Estimates for ideal, clean interfaces

With ML-predicted r2SCAN+rVV10, we obtain for cubic Pd3Sn(110)/cubic Ca3SnO(110) (remark: this method failed a lab check: work of separation) a work of separation W_sep of 2.2 J m⁻².

Calculations on tetragonal titanium aluminide (001)/cubic NbIr3(110) with ML-predicted r2SCAN+rVV10 yield a work of separation W_sep of 6.4 J m⁻².

With ML-predicted r2SCAN+rVV10, we obtain for orthorhombic LiC(101)/trigonal lithium hexafluorozirconate (10-11) a work of separation W_sep of 0.3 J m⁻².

With ML-predicted r2SCAN+rVV10, we obtain for Sr(001) on WO2(100) (tugarinovite structure) (remark: this method has passed no lab check, and failed one on pairs that react) a work of separation W_sep of 1.6 J m⁻².